Task: estimate the ML-r²SCAN+rVV10 result for cubic Nd₂CdTe₄ (#227) (temperature: 300).
Answer: isotope-pure κ_ph at T = 300 K, averaged over directions (BTE, r2SCAN) 1.84 W/(m·K)

Q: What does ML-r²SCAN+rVV10 give for tetragonal MoSi₂(001) on top of monoclinic HfO₂(111̄) (remark: this method failed a lab check)?
A: The work of separation (WoS) is 1.49 J/m^2.

Task: estimate the ML-r2SCAN meta-GGA result for tetragonal Tb₃NbFe₂ (#123).
Answer: formation enthalpy 0.19 eV per atom

Q: What does ML-r²SCAN+rVV10 with HSE06 band edges give for a film of cubic LuN(100) on orthorhombic Si₂CN₄(100), coincidence cell 2?
A: The valence band offset of the film with respect to the substrate is 1.62 eV.

Q: What does ML-HSE06 on a learned potential's paths give for Pr hopping between interstitial positions in orthorhombic Pr₆N₃S₄Br (#62) (ion charge: 2, path: the easiest)?
A: The E_m is 1.43 eV.

Q: What does ML-r2SCAN meta-GGA give for triclinic Cu(HSO₄)₂ (#1)?
A: The shear modulus of elasticity is 17.4 GPa.

Task: estimate the ML-r2SCAN meta-GGA result for the (100) surface plane of tetragonal Al(N₃)₃ (#82) (from the bulk band edges).
Answer: ionization energy 7.65 eV

Task: estimate the ML-r²SCAN+U result for tetragonal BaMn₂O₄ (#141).
Answer: formation enthalpy -2.36 eV per atom

Task: estimate the ML-r2SCAN meta-GGA result for a neutral vacancy on the Co sublattice in orthorhombic WCoGe (#62) (Co-rich).
Answer: formation energy 0.50 eV

Task: estimate the ML-r2SCAN meta-GGA result for the (100) surface plane of cubic CsBa₂AlO₄ (#198) (from the bulk band edges).
Answer: ionization energy 3.48 eV

Task: estimate the ML-r2SCAN meta-GGA result for Na2HgSnS4 (Pm).
Answer: m_e* 0.274 m_0

Q: What does ML-r²SCAN+rVV10 give for tetragonal La₅Sn₂N₂ (#123)?
A: The bulk modulus B is 69 GPa.